Machine-learning estimates, not calculations

Within surrogate r²SCAN+rVV10, Ni (111) on RbF (100) (remark: this method failed a lab check: work of separation) is found to have a separation work of 0.3 J/m^2.
TmTl (110) on LiB3O5 (100) was studied in surrogate r²SCAN+rVV10 (remark: this method failed a lab check: work of separation), where its separation work equals 1.2 J/m^2.
Fm-3m Pd(110) on Fm-3m Pt(100) was studied in surrogate r²SCAN+rVV10, where its separation work equals 4 J/m^2.
Bi (01-12) on HgCdTe2 (100) [zincblende (110)] was studied in surrogate r²SCAN+rVV10 (remark: this method failed a lab check: work of separation), where its separation work equals 0.4 J/m^2.
Ti3Se4 (10-10) on CdP2 (010) was studied in surrogate r²SCAN+rVV10 (remark: this method failed a lab check: work of separation), where its separation work equals 1.1 J/m^2.
Within surrogate r²SCAN+rVV10, CoAl (110) on Y2SiO5 (−111) (remark: this method failed a lab check: a work of adhesion's change between two substrates) is found to have an ideal work of separation (W_sep) of 1.1 J/m^2.
Cmce CoGe2(201) on Pnma CsPbBr3(010) was studied in surrogate r²SCAN+rVV10 (remark: this method failed a lab check: work of separation), where its separation work equals 0.5 J/m^2.
P-421c Pd4S(110) on Fm-3m Al(100) was studied in surrogate r²SCAN+rVV10, where its separation work equals 4.8 J/m^2.
Within surrogate r²SCAN+rVV10, ZrIr3 (110) on TiSi2 (001) [Fddd] is found to have a separation work of 5.4 J/m^2.
Ti3InN (100) on LaTe (100) was studied in surrogate r²SCAN+rVV10, where its separation work equals 1.3 J/m^2.
Ag (100) on SrIn2O4 (100) was studied in surrogate r²SCAN+rVV10 (remark: this method failed a lab check: work of separation), where its separation work equals 1.5 J/m^2.
Within surrogate r²SCAN+rVV10, I4/mmm Pt2Si(112) on Pm-3m TlBr(100) (remark: this method failed a lab check: work of separation) is found to have a separation work of 0.7 J/m^2.